Machine-learning estimates, not calculations

Task: estimate the ML-r²SCAN+rVV10 result for a monoclinic HfSe3(10-1)/rhombohedral LaAlO3(10-14) junction.
Answer: ideal work of separation (W_sep) 0.6 J m⁻²